Surrogate-model predictions for known or invented materials

crystal; theory; remark; n-SBH [eV]
Ni(100)/monolayer BiOBr contact; ML-r2SCAN+rVV10 with HSE06 band edges; this method failed a lab check; -0.50
Cu(111)/monolayer SnSe2 contact; ML-r2SCAN+rVV10 with HSE06 band edges; this method failed a lab check; 0.02
NbSe2/monolayer PdSe2 contact; ML-r2SCAN+rVV10 with HSE06 band edges; this method failed a lab check; 1.71
RuAl(110)/monolayer phosphorene contact; ML-r2SCAN+rVV10 with HSE06 band edges; this method failed a lab check; 0.43